Output of a DFT surrogate (not first-principles results).

We ran ML-r²SCAN+U on Ac$_{4}$TiTa$_{3}$O$_{12}$ [Im-3m, No. 229] and found that its optical reflectivity R at 633 nm is 34.8 %.

We ran ML-r2SCAN on TiMoTe [P4/nmm] and found that its optical reflectivity R at 633 nm is 49.9 %.

We ran ML-r2SCAN on MgPdAu2 [P4/mmm] and found that its optical reflectivity R at 633 nm is 67.4 %.

We ran ML-r2SCAN on MgPd$_{4}$Ir$_{3}$ [Immm, No. 71] and found that its optical reflectivity R at 633 nm is 73.9 %.

We ran ML-r2SCAN on Cu2PtAu9 [P4/mmm] and found that its optical reflectivity R at 633 nm is 65.3 %.

When Mg$_{6}$ZnIn [Amm2, No. 38] is calculated with ML-r2SCAN, the optical reflectivity R at 633 nm is 88.4 %.

We ran ML-r²SCAN+rVV10 on Na$_{7}$Cd$_{5}$ [R-3c, No. 167] and found that its optical reflectivity R at 633 nm is 78.6 %.

We ran ML-r2SCAN on VMoGe [Pnma] and found that its optical reflectivity R at 633 nm is 55.4 %.

When Th$_{2}$MnSi$_{5}$Rh [P-62m, No. 189] is calculated with ML-r2SCAN, the optical reflectivity R at 633 nm is 53.5 %.

When Mg$_{4}$Pt$_{3}$Zn [I4/mmm, No. 139] is calculated with ML-r2SCAN, the optical reflectivity R at 633 nm is 74.6 %.

When MgPdAg$_{2}$ [I4/mmm, No. 139] is calculated with ML-r2SCAN, the optical reflectivity R at 633 nm is 77.1 %.

When La$_{2}$NiIrSn$_{4}$ [Amm2, No. 38] is calculated with ML-r2SCAN, the optical reflectivity R at 633 nm is 47.4 %.

We ran ML-r2SCAN on Pd$_{7}$Zn$_{2}$ [P-3m1, No. 164] and found that its optical reflectivity R at 633 nm is 64.9 %.

We ran ML-r2SCAN on Y$_{2}$CuIr$_{4}$C$_{4}$ [Fmmm, No. 69] and found that its optical reflectivity R at 633 nm is 46.7 %.

When YAsSe [P4/nmm, No. 129] is calculated with ML-r2SCAN, the optical reflectivity R at 633 nm is 56.4 %.

When Ru$_{3}$SnBi$_{2}$ [Cmcm, No. 63] is calculated with ML-r2SCAN, the optical reflectivity R at 633 nm is 52.1 %.

We ran ML-r2SCAN on HfZrCN [P4/nmm, No. 129] and found that its optical reflectivity R at 633 nm is 52.1 %.

We ran ML-r2SCAN on hafnium gold nitride (Hf3AuN) [Imma, #74] and found that its optical reflectivity R at 633 nm is 49.5 %.

When Mo$_{3}$Ge [Pm-3n, No. 223] is calculated with ML-r2SCAN, the optical reflectivity R at 633 nm is 58.5 %.

We ran ML-r2SCAN on La$_{3}$Y$_{3}$Hf$_{8}$Cd$_{2}$Ga$_{8}$ [P3m1, No. 156] and found that its optical reflectivity R at 633 nm is 53.3 %.

We ran ML-r2SCAN on ordered LaAl$_{2.5}$Ga$_{0.5}$ [Cmcm, No. 63] and found that its optical reflectivity R at 633 nm is 61.2 %.

When Ba$_{2}$Y$_{4}$Ge$_{3}$P$_{2}$ [I4/mmm, No. 139] is calculated with ML-r²SCAN+rVV10, the optical reflectivity R at 633 nm is 37.5 %.

When ScTi8V7Cu8Pd8 [R-3m] is calculated with ML-r2SCAN, the optical reflectivity R at 633 nm is 57.9 %.

We ran ML-r2SCAN on NbNi$_{4}$Pd [F-43m, No. 216] and found that its optical reflectivity R at 633 nm is 64.5 %.